# Learned estimates of DFT results for materials that may not exist

With ML-r²SCAN+U, we obtain for Bi2CaSiO6 (P21/c) a Poisson coefficient of 0.289. Calculations on Cr3Te2S2 (C2/m) with ML-r²SCAN+rVV10 yield a Poisson coefficient of 0.276. Calculations on C₁₅H₁₅F₂NO₃ (P1̄) with ML-r²SCAN+rVV10 yield a Poisson coefficient of 0.320. Calculations on Rb₂Ti₆O₁₃ (C2/m) with ML-r2SCAN yield a Poisson coefficient of 0.304. With ML-r2SCAN, we obtain for Nb₃Hf₂Si₄ (P4₁2₁2) a Poisson coefficient of 0.243. With ML-r2SCAN, we obtain for ZnAl7 (P42/mcm) a Poisson coefficient of 0.299. With ML-r2SCAN, we obtain for Mg₅In₅Ga₂ (C2/m) a Poisson coefficient of 0.370. Calculations on ZnIn₂Te₂S₂ (P1) with ML-r2SCAN yield a Poisson coefficient of 0.276.